Estimates, from a fitted model

# ML-estimated thermal conductivity λ [W/mK]
Zr0.952Hf0.168Ir0.98Sb0.9 = 5.7
ZnHAs2F13 = 1.67
RbAg5Te3 = 0.193
Ba5Sn2P6 = 1.18
Lu3PO6 = 2.93
RuGe2 = 6.1
ErTlO3 = 3.97
YCu3O4 (P-43m, #215) = 4.04